Machine-learning estimates for real and hypothetical materials (not simulated directly):

Within ML-r2SCAN, Mn₈Rh₂Li (C2/m, monoclinic) is found to have a bulk modulus of 93 GPa.
Within ML-r²SCAN with HSE06 band edges, C vacancy in InAl3C3 (P63/mmc) (remark: further charges may be stable) is found to have a transition level above valence band (+1/0) of 1.2 eV.